Compound	Space group	Theory	Poisson ratio
palladium gallium phosphide Pd₆Ga₂P	P3m1, No. 156	ML-r²SCAN	0.388